Surrogate-model predictions

compound, functional, remark, ideal work of separation [J/m2]
P-3m1 Ba5Nb4O15(0001) on Fd-3m Ge(110), surrogate r2SCAN+rVV10, -, 0.37
Al(111) in contact with LaInO3(100) (orthorhombic perovskite type), surrogate r2SCAN+rVV10, this method failed a lab check: a work of adhesion's change between two substrates, 1.62
cubic LaSb(100) with a B2 ErMg(111) overlayer, surrogate r2SCAN+rVV10, -, 1.56
rhombohedral TlBiS2(0001) with an orthorhombic LaRh(010) overlayer, surrogate r2SCAN+rVV10, this method failed a lab check: work of separation, 0.75
tetragonal Ag2BaGeS4(001) with a tetragonal YB4(001) overlayer, surrogate r2SCAN+rVV10, this method failed a lab check: work of separation, 2.25
trigonal TiTe2(0001) with a tetragonal NbP(001) overlayer, surrogate r2SCAN+rVV10, -, 2.15
CuZn(110) in contact with Sr-terminated SrSnO3(010) (orthorhombic perovskite type), surrogate r2SCAN+rVV10, this method failed a lab check: a work of adhesion's change between two substrates, 0.8
antifluorite K2Te(110) with a cubic BaZrO3(110) overlayer, surrogate r2SCAN+rVV10, -, 0.74
cubic ScAl3(110) with a cubic TiN(100) overlayer, surrogate r2SCAN+rVV10, -, 1.93
cubic LaPt2(100) with a hexagonal LaGa2(10-11) overlayer, surrogate r2SCAN+rVV10, -, 2.41
cubic CoAl(110) with a hexagonal La(0001) overlayer, surrogate r2SCAN+rVV10, -, 2.87
rhombohedral Ni3C(10-14) with an α-Pt2Si(112) overlayer, surrogate r2SCAN+rVV10, -, 3.81
tetragonal LaOCl(001) with a fcc Al(100) overlayer, surrogate r2SCAN+rVV10, this method failed a lab check: work of separation, 0.31
Ir(001) in contact with Ga-terminated Ti2GaC(0001) (211 MAX type), surrogate r2SCAN+rVV10, "this method has passed no lab check, and failed one on pairs that react", 5.09
cubic C(111) with a cubic PbS(111) overlayer, surrogate r2SCAN+rVV10, -, 1.14
ε-GaSe(0001) with a hexagonal PbI2(0001) [4H polytype] overlayer, surrogate r2SCAN+rVV10, -, 0.19
Fd-3m ScNi2(111) on Fm-3m VN(100), surrogate r2SCAN+rVV10, -, 2.77
C15 ScNi2(100) with a fcc Al(111) overlayer, surrogate r2SCAN+rVV10, -, 3.71
Pm-3m Ti3AlN(100) on P-3m1 BaMg2Sb2(0001), surrogate r2SCAN+rVV10, this method failed a lab check: work of separation, 1.49
V(110) in contact with Sn-terminated Zr2SnC(0001) (211 MAX type), surrogate r2SCAN+rVV10, "this method has passed no lab check, and failed one on pairs that react", 3.69
rhombohedral CdCN2(01-12) with an anti-PbCl2-type Cs2S(001) overlayer, surrogate r2SCAN+rVV10, -, 0.47
AlB2-type ThNi2(10-10) with a hexagonal Pt2B(0001) overlayer, surrogate r2SCAN+rVV10, -, 3.94
orthorhombic ZrPtGe(001) with a tetragonal TiAl(001) overlayer, surrogate r2SCAN+rVV10, -, 4.37
monoclinic TaAs2(20-1) with a trigonal Ti3O(10-11) overlayer, surrogate r2SCAN+rVV10, -, 3.45